Estimates, from a fitted model

Columns: ML-estimated formation enthalpy [eV/at.]; ML-estimated characteristic Debye temperature [K]; ML-estimated nanoindentation hardness [GPa]
KMn2, 0.19 211 1.71
Gd₇AlTe₃O₉, -3.28 304 5.8
GdIr₃, -0.56 201 5.9
ordered Sr₀.₇₅Ca₀.₂₅Br₂, -2.44 173 0.468
Sn₃Te₄, -0.25 148 0.95
Pr₃Co₄PO₁₃, -2.50 433 10.6
Pd13Yb, -0.19 261 1.32
P-6 NaEuF₄, -3.81 339 2.78
ordered Hf₀.₈₇₅Zr₀.₁₂₅Te₂, -0.95 171 1.26
SmCoO₂.₆₈₃₈Se₀.₂₉₈₂, -2.50 393 7.9
K₃Si₉MoN₁₅, -1.12 669 15.1
Al₀.₅In₀.₅PO₄, -2.65 517 7.9
Mg2P2BCl, -0.89 365 4.18
YIr₃, -0.56 197 7.3
Be₄SiSe₂O₁₂, -2.12 540 7.2
iridium mononitride (IrN) (Fm-3m), 0.29 369 16.2